| formula | symmetry | case | functional | remark | result |
|---|---|---|---|---|---|
| amorphous SiO2/HfO2 with an oxide layer of 50% Li and 50% Sr | - | - | ML-r2SCAN | a learned potential made the glass; this method failed a lab check; the HfO2 is largely crystalline | ΔV$_{T}$ -1.05 V |
| BaSbF$_{5}$ | Pbcm, #57 | (100) facet, from the bulk band edges | ML-r2SCAN | - | VBM depth below vacuum 7.2 eV |
| K2USb2Se6 | C2/m | - | ML-r2SCAN+rVV10 | - | conduction-band effective mass 17 m0 |
| Pd(110)/ML ZrNCl | - | - | ML-r2SCAN+rVV10 with HSE06 band edges | this method failed a lab check | E$_{c}$ − E$_{F}$ at the interface 0.1 eV |